Estimates, from a fitted model

Columns: ML-estimated highest phonon frequency ω_max [wavenumbers]; ML-estimated enthalpy of formation from the elements [eV per atom]; ML-estimated bulk modulus [gigapascals]
Rb2CuSbBr6 is 190, -1.2, 19.4
Ba2O is 230, -1.9, 15.9
Gd2O2Li2 (C2/m) is 460, -2.2, 72
CoTe2Cl is 270, -0.44, 43.2
Al3P2Sb is 430, -0.59, 78
Li2PdP2 is 510, -0.67, 61
Ba2AlNi4Te8P12 is 490, -0.49, 49.2
FI is 420, -0.9, 11.7
LaHCO4 is 2400, -2.4, 85
Cd0.92Cu0.23In1.7Sn0.15O4 is 670, -1.7, 157
AgP5Ca2O15 is 1300, -2.6, 62
Si2HfAu is 360, -0.52, 152
Fe2As4Pb3O16 is 930, -1.5, 69
La2MnZnO6 is 670, -2.9, 159
Ca2MgZn2Ge2O9 is 820, -2.5, 104
Ni3Pd2 is 270, -0.04, 182
Sm2.91Pd0.09TlC is 340, -0.53, 76
AgSe2F is 320, -0.57, 29.7
SrMgO2 (No. 194) is 540, -3.0, 111
LaSbAsBrO5 is 810, -2.2, 60
VCoO4 is 920, -1.9, 85
Te0.8Ga0.2 is 210, -0.22, 27.7
InSnO is 420, -1.0, 59
Zr0.96Y0.04O1.926 is 730, -3.8, 184